a-La<sub>2</sub>O<sub>3</sub>–P<sub>2</sub>O<sub>5</sub> (72 mol% La<sub>2</sub>O<sub>3</sub>, 28 mol% P<sub>2</sub>O<sub>5</sub>) by ML-r²SCAN+rVV10 (remark: a learned potential made the glass) => modulus of elasticity 70 GPa